According to ML-r²SCAN, a (20$\bar{3}$) slab of Ca$_4$Nd$_4$V$_3$GaNi$_2$Ir (space group C2) has a work function Φ of 2.8 eV.
At the ML-RPBE level, a (121) slab of Hf$_3$InW$_{14}$C$_2$N$_2$ (space group P4/m) shows a RPBE ΔE$_{ads}$(*H) of -0.9 eV.
At the ML-r²SCAN level, Ge$_2$B$_2$Se$_7$ (space group P2$_1$/c) shows a bulk modulus B$_0$ of 22 GPa.
At the ML-HSE06 with spin–orbit coupling level, the Si$_{0.75}$Ge$_{0.15625}$Sn$_{0.09375}$/Ge$_{0.5}$Si$_{0.5}$ heterojunction, pseudomorphic on Si$_{0.625}$Ge$_{0.375}$(001) (remark: this method failed a lab check) shows a CBM of Si$_{0.5}$Ge$_{0.5}$ relative to Si$_{0.75}$Ge$_{0.15625}$Sn$_{0.09375}$ of 0.1 eV.
According to ML-HSE06 with spin–orbit coupling, the AlSb$_{0.3125}$As$_{0.6875}$/InP$_{0.6875}$As$_{0.3125}$ heterojunction, pseudomorphic on GaAs(110) (remark: this method failed a lab check) has a CBM of InAs$_{0.3125}$P$_{0.6875}$ relative to AlAs$_{0.6875}$Sb$_{0.3125}$ of -0.2 eV.
According to ML-r2SCAN, quasi-harmonic to first order, SrCo$_2$Ge$_2$ (space group I4/mmm) has an average linear CTE at 300 K (r2SCAN) of 13 10⁻⁶/K.
At the ML-r2SCAN+rVV10 level, CsRb3Tl2Ru2Br12 (space group P-1) shows an effective mass of electrons of 6 m_0.
According to ML-r²SCAN, the (100) surface of FrBeN (space group Cmce) has an E$_{vac}$ − E$_{VBM}$ of 1.4 eV.
At the ML-r²SCAN level, Y$_3$O$_4$F (space group Cmcm) (at 300 K) shows a lattice thermal conductivity κ$_{pure}$ of isotopically pure material of 8 W/(m·K).
At the ML-HSE level, glassy Ti$_{0.53}$Si$_{0.47}$O$_{1.479}$N$_{0.347}$ (remark: a learned potential made the glass) shows an estimated E$_g$ including tail states of 3.2 eV.
At the ML-r2SCAN+rVV10 with HSE06 band edges level, 1L-MoSi$_2$N$_4$ supported on TaC(100) (remark: this method failed a lab check) shows a Φ$_{Bn}$ of 0.0 eV.
According to ML-r2SCAN with HSE06 band edges, F on O's site in MgSeO3 (space group Pnma) (in the growth that favours it most) (remark: further charges may be stable) has a formation energy with the Fermi level at midgap of 1.9 eV.
According to ML-r2SCAN+rVV10, Tl$_8$As$_2$Se$_9$ (space group P3m1) has a static ε$_r$ of 25.
According to ML-r²SCAN, a (113) slab of CsYFe$_4$As$_4$ (space group P4/mmm) has a work function Φ of 3.6 eV.
According to ML-r2SCAN+rVV10, the anti-CdI2-structured Ta$_2$C(0001)–Al(111) interface (remark: this method failed a lab check) has a W$_{sep}$ of 4.1 J/m^2.
According to ML-r²SCAN, Pb2CrSbO6 (space group Imm2) has an estimated bandgap of 1.9 eV.
According to ML-r²SCAN, a neutral Sn vacancy in Ba$_2$SnO$_4$ (barium orthostannate) (space group Cmce) (Sn-rich) has a defect formation energy of 9.9 eV.
According to ML-r²SCAN, an YGa$_2$ contact on SiGe(001) has an interface energy per unit area of 0.5 J/m^2.
According to an ML model of a dielectric-dependent hybrid with spin–orbit coupling, the BaSnO$_3$/PbTi$_{0.5}$Sn$_{0.5}$O$_3$ heterojunction, pseudomorphic on PbHf$_{0.5}$Ti$_{0.5}$O$_3$(001) (remark: this method failed a lab check) has a VBM of BaSnO$_3$ relative to PbSn$_{0.5}$Ti$_{0.5}$O$_3$ of -1.4 eV.
According to ML-r²SCAN, C$_{16}$H$_{13}$N$_3$O$_2$ (space group P$\bar{1}$) has an electronic part of the relative permittivity at the r²SCAN level of 3.2.
According to ML-r²SCAN, Ni$_2$Ge (dinickel germanide) (space group P6$_2$22) has a bulk modulus B$_0$ of 193 GPa.
At the ML-HSE level, ordered Sr$_{0.5}$Ca$_{2.5}$MoO$_6$ (space group R3) shows a high-frequency dielectric constant of 3.8.
At the ML-r²SCAN level, NaSnO(AsO$_4$) (space group C2/c) (remark: without LO-TO splitting) shows a highest-frequency Γ mode without LO–TO splitting of 910 cm-1.
At the ML-r2SCAN+rVV10 level, C14H10Cl2Li2N4 (space group P-1) shows an estimated bandgap of 2.6 eV.
At the ML-r²SCAN level, TiV6Mo5 (space group Cmmm) shows a shear modulus of 47 GPa.
According to ML-r²SCAN, a largely disordered La$_3$Pt/SiO$_2$ stack (remark: a learned potential made the glass) has a rigid work of separation of 3.2 J/m^2.
According to ML-r²SCAN, NdMnAsO (space group P4/nmm) has an average linear thermal expansion coefficient at 300 K of 11 10⁻⁶/K.
According to ML-DD-RSH-CAM, Zr on La's site in Li2La3Sc3Si2S14 (space group Pc) (remark: further charges may be stable) has a (+/0) level relative to the valence band maximum of 2.5 eV.
At the ML-GGA-PBEsol level, the (112) surface of CeNi2Si3 (space group I4/mmm) shows a surface formation energy of 1.7 J/m^2.
According to ML-HSE06 with spin–orbit coupling, the In$_{0.125}$Al$_{0.8125}$Ga$_{0.0625}$As$_{0.0625}$P$_{0.9375}$/AlSb$_{0.125}$As$_{0.875}$ heterojunction, pseudomorphic on GaAs(001) (remark: this method failed a lab check) has a VBM of In$_{0.125}$Al$_{0.8125}$Ga$_{0.0625}$As$_{0.0625}$P$_{0.9375}$ relative to AlAs$_{0.875}$Sb$_{0.125}$ of -0.5 eV.
At the ML-r2SCAN+rVV10 with HSE06 band edges level, 1L-ZrSe$_2$ supported on As(0001) (remark: this method failed a lab check) shows a Φ$_{Bn}$ of 0.2 eV.
According to ML-HSE06 with spin-orbit coupling, Sn$_5$As$_{15}$Pb$_{12}$ (space group I$\bar{4}$m2) has an estimated bandgap of 0.0 eV.